| Formula | Space group | Functional | Result |
|---|---|---|---|
| Ca3MnO4 | C2/m | ML-HSE06 | double refraction 0.005 |
| KBrO3 | R3 | ML-HSE06 | estimated minimum direct band gap with spin-orbit coupling 5.54 eV |